Rough figures, taken from calculations and perturbed at random

approximate r2SCAN predicts that interstitial Ni diffusion in BAs [F-43m] (zinc-blende, charge 0) has a rate-limiting migration barrier (in all three dimensions) of 0.79 eV. approximate HSE06 predicts that a single O interstitial and C on the N sublattice side by side in β-Si3N4 has a binding energy associated with C_N(+1) + O_i(+1) → C_N–O_i(+2) of 2.22 eV. approximate HSE06 predicts that B on Si's site next to interstitial Cr in silicon has a stabilization energy of the pair in B_Si(-1) + Cr_i(+1) → B_Si–Cr_i(0) of 0.67 eV. approximate HSE06 predicts that the nearest-neighbour pair of Ga substituting for Hf and Ga at a site normally held by Hf in Hf0.5Zr0.5O2 in hafnia's polar orthorhombic form, with Hf and Zr in alternate (001) planes (remark: the host may rearrange around Ga_Hf–Ga_Hf(+1); a lower state of Ga_Hf–Ga_Hf(+1) may be missing; the host may rearrange around Ga_Hf–Ga_Hf(0)) has an energy of the +1/0 transition above the valence band top of 1.11 eV. approximate HSE06 predicts that a nearest-neighbor pair of an O atom occupying a N site and Fe replacing a Ga atom in wurtzite GaN has a binding energy at E_F = the valence band's top of 0.02 eV. approximate HSE06 predicts that the F_O-F_i pair in InGaZnO4 [P2/m] (an ordered alloy) (remark: F_i can rearrange into a lower defect) has a binding energy of the pair in charge state +1 of 0.21 eV. approximate HSE06 gives the nearest-neighbour pair of C occupying one Si site and a vacancy on the Si sublattice in 4H-SiC (remark: C_Si–v_Si can rearrange into a lower defect) a transition level below conduction band (0/-1) of 2.09 eV. approximate HSE06 gives N occupying one S site paired with the N_S substitutional defect at nearest-neighbour distance in molybdenite (MoS2) [P63/mmc] a binding energy in the neutral charge state of 0.19 eV. approximate HSE06 gives the 1NN complex of Si substituting for Ga with the O_i defect in monoclinic Ga2O3 a binding energy of the neutral pair of 0.92 eV. approximate r2SCAN gives Co_Ti–V_Ti pair in TiN (rock-salt) (remark: The lowest form has the vacancy as far from the guest as the definition allows, so they may repel, and be kept together only by the definition) a kinetic barrier to long-range diffusion (in all three dimensions) of 3.19 eV. approximate HSE06 predicts that the N-on-B substitution and a vacant B site side by side in bulk hexagonal BN (remark: N_B–v_B(+3) can rearrange into a lower defect; a lower state of N_B–v_B(+3) may be missing; N_B–v_B(+3) may not be converged; N_B(+2) may not be converged; v_B can rearrange into a lower defect) has a complex binding energy, N_B(+2) + v_B(0) + h⁺ → N_B–v_B(+3) of 3.81 eV. approximate r2SCAN predicts that the interstitial C atom carrying total charge +4 in monoclinic ZrO2 has an energy barrier for diffusion (excluding formation) (along [0 0 1]) of 0.47 eV. approximate HSE06 gives a tungsten atom occupying a hafnium site next to yttrium replacing a hafnium atom in monoclinic HfO2 [P21/c] a defect-pair binding energy for W_Hf(+2) + Y_Hf(-1) → W_Hf–Y_Hf(+1) of 0.41 eV. approximate HSE06 predicts that La replacing a Ca atom next to a F vacancy in fluorite CaF2 has a location of ε(+1/0) above the valence band edge of 8.1 eV. approximate HSE06 predicts that migration of interstitial Sn in LaAlO3 [R-3c] (rhombohedral, charge +4) (remark: In r2SCAN a form with the displaced host atom further from the guest, or the host further rearranged, lies up to 0.5 eV below the lowest compact form) has a rate-limiting migration barrier (in all three dimensions) of 2.82 eV. approximate HSE06 gives C on O's site next to Zr on Si's site in α-quartz SiO2 (remark: C_O–Zr_Si(-1) has rearranged away from the named sites) a 0/-1 thermodynamic level (from VBM) of 3.94 eV. approximate HSE06 gives B substituting for Be next to a vacancy on the Be site in wurtzite BeO a defect-pair binding energy for B_Be(+1) + v_Be(+1) → B_Be–v_Be(+2) of -0.44 eV. approximate r2SCAN gives the +2 state of the interstitial Ni atom in tetragonal SrTiO3 (remark: At the highest saddle the closed shell isn't the lowest electronic state; If the spin changes on the way, to 2 unpaired electrons, the barrier in r2SCAN could be as low as 1.77 eV; If the spin changes on the way, to 2 unpaired electrons, the barrier in HSE06 could be as low as 1.78 eV) a hopping barrier for long-range diffusion (in all three dimensions) of 2.69 eV. approximate HSE06 gives substitutional Mg on the Zn site adjacent to Si substituting for Zn in wurtzite ZnO an equilibrium binding energy at the valence band's top of -0.24 eV. approximate HSE06 predicts that the S interstitial [-2] in Al2O3 [C2/m] (θ-phase) has a migration barrier (along [0 1 0]) of 2.19 eV. approximate r2SCAN predicts that N on Se moving with a neighbouring V_Se, q = +1 in ZnSe [F-43m] (zinc-blende) has an activation energy for migration (in all three dimensions) of 2.25 eV. approximate HSE06 gives the Al-on-Si substitution as a nearest neighbour of F on the O sublattice in zircon, ZrSiO4 a binding energy (attraction positive) for Al_Si(0) + F_O(+1) → Al_Si–F_O(+1) of 0.67 eV. approximate HSE06 predicts that the N_O-V_O complex in alpha-SnO [P4/nmm] has a binding energy (positive if they attract) (N_O(-1) + v_O(+2) → N_O–v_O(+1)) of 0.31 eV. approximate HSE06 predicts that the V_O-H_i complex in cuprite Cu2O (remark: the atom fills the vacancy) has a transition level above valence band (+1/-1) of 1.11 eV.